These calculated values have been blurred a little, so none is exact

low quartz (silicon dioxide), Sn_Si–B_Si by approximate HSE → complex binding energy (B_Si^0 + Sn_Si^0 -> (B_Si–Sn_Si)^0, > 0 is attractive) 0.39 eV
ferroelectric orthorhombic hafnia, Y_Hf–Ta_Hf by approximate HSE (remark: some electrons of Ta_Hf–Y_Hf(-5) may be the host's own; Ta_Hf–Y_Hf(-5) may not be converged; some electrons of Ta_Hf(-4) may be the host's own) → complex binding energy (Ta_Hf^4- + Y_Hf^- -> (Ta_Hf–Y_Hf)^5-, > 0 is attractive) -0.52 eV
wurtzite gallium(III) nitride, Vac_N–Be_Ga by approximate HSE → complex binding energy (neutral defects, > 0 is attractive) 4.16 eV
wurtzite zinc(II) oxide [P63mc], Sn_Zn–Sn_Zn by approximate HSE (remark: Sn_Zn–Sn_Zn(+4) may not be converged) → complex binding energy (Sn_Zn^2+ + Sn_Zn^2+ -> (Sn_Zn–Sn_Zn)^4+, > 0 is attractive) -1.57 eV
HZO [Pc], H_i–Vac_Zr, alloy in an ordered configuration by approximate HSE (remark: the host may rearrange around v_Zr–H_i(+2); a lower state of v_Zr–H_i(+2) may be missing; v_Zr(0) can rearrange into a lower defect; the host may rearrange around v_Zr(0); v_Zr can rearrange into a lower defect) → complex binding energy (Vac_Zr^0 + H_i^+ + h⁺ -> (Vac_Zr–H_i)^2+, > 0 is attractive) 1.56 eV
zinc blende silicon carbide, O_C–N_C by approximate HSE → complex binding energy (p-type limit, EF = Ev, > 0 is attractive) -0.92 eV
m-zirconium dioxide, H_i–Ta_Zr by approximate HSE → complex binding energy (Ta_Zr^0 + H_i^- -> (Ta_Zr–H_i)^-, > 0 is attractive) 0.13 eV
InGaZnO4 [P2/m], Li on Zn's site next to a vacancy of Ga, an ordered alloy by approximate HSE (remark: Li_Zn–v_Ga(-4) can rearrange into a lower defect; Li_Zn–v_Ga(-4) may not be converged; Li_Zn–v_Ga can rearrange into a lower defect; v_Ga can rearrange into a lower defect) → complex binding energy (Li_Zn^- + Vac_Ga^3- -> (Li_Zn–Vac_Ga)^4-, > 0 is attractive) -1.24 eV